# Properties predicted by machine learning (not first-principles results)

Formula, Symmetry, Case, Functional, Remark, Result
MgZnSi2As4, I-4, Ni_Mg defect, "an ML model of the study of a defect (r²SCAN, against HSE06's band edges)", further charges may be stable, "energy of formation of the defect with the Fermi energy at the gap centre, in the growth limit that favours it 0.9 eV"
FrNiO2 (francium nickel oxide), Cmce, "B_i defect, optimal growth conditions for forming the defect", ML-r²SCAN with HSE06 band edges, further charges may be stable, formation energy with the Fermi level at midgap 3.2 eV